ML-r²SCAN+rVV10 predicts that Sn(100) on Bi2O3(−101) (bismite structure) (remark: this method failed a lab check) has a work of separation of 0.48 J/m^2. ML-r²SCAN with HSE06's shift predicts that amorphous Hf–Ti–Te–O (13.7 at.% Hf, 11 at.% Ti, 8.7 at.% Te and 66.7 at.% O) (remark: a learned potential made the glass; this method failed a lab check) has a predicted Tauc gap energy E$_{T}$ of 3.94 eV. ML-DFT-r2SCAN gives a SrVO$_{6}$As(111) slab [P2$_{1}$] (from the bulk band edges) an ionization potential of 7.90 eV. ML-r²SCAN+rVV10 predicts that EuGdBi [P4/nmm] has a predicted E$_{gap}$ of 0.00 eV.